Estimates, from a fitted model

Columns: ML-estimated formation enthalpy [eV/atom]; ML-estimated total thermal conductivity [W/(m K)]; ML-estimated atomic volume [Å³]; ML-estimated Debye temperature θ_D [K]; ML-estimated highest phonon frequency [cm^-1]
InMo3 | 0.04 29.3 16.49 410 270
terbium diselenide (Fd-3m, #227) | -1.75 9.0 22.9 239 210
InFeS3 (Pnma, #62) | -0.64 2.10 20.4 264 380
LaBe2 (P63/mmc, #194) | -0.02 15.2 18.30 333 500
GdP3 | -0.90 3.14 19.83 325 450
B3Os0.5Ru1.5 | -0.32 81 9.33 648 760
Sb2VAl | -0.25 6.2 22.1 267 330
Y3Ta3O14 | -3.48 3.09 12.36 450 850